Machine-learning estimates for materials that may not exist

We ran ML-r²SCAN on RbPa(PO4)2 (space group P-3) and found that its formation energy with SOC is -2.89 eV per atom. When GdPtGe (space group Pnma) is calculated with ML-r²SCAN, the relative change in magnetic moment per unit volumetric strain, (dM/M)/(dV/V) is 0.01. When Cs6Hf3Tl2Bi4Se18 (space group C2/m) is calculated with ML-r2SCAN+rVV10 shifted to the HSE06 gap, the direct absorption onset at α = 1 μm⁻¹ is 1.72 eV. We ran ML-r2SCAN with HSE06 band edges on H in an interstitial position (H_i) in ordered In0.5Al0.5N (space group I-42d) (remark: further charges may be stable) and found that its (+/0) defect level below the bottom of the conduction band is 0.03 eV. We ran ML-r2SCAN+rVV10 with HSE06 band edges on the AgInO2(01-12) (R-3m)/Li2S(110) (Fm-3m) heterojunction and found that its conduction-band offset (AgInO2 minus Li2S) is -2.71 eV. When Zn2Ga20Co2Mo10Au (space group Immm) is calculated with ML-r²SCAN, the energy by which FM order is favored over the best competing order is -9 meV per magnetic atom. When Ti2BiTe (space group R-3m) is calculated with ML-r²SCAN, the solar absorptance of an opaque sample is 51.7 %. We ran ML-r2SCAN+rVV10 on Cs2VSe3 (space group C2/m) and found that its largest atom-resolved magnetic moment is 0.77 μB.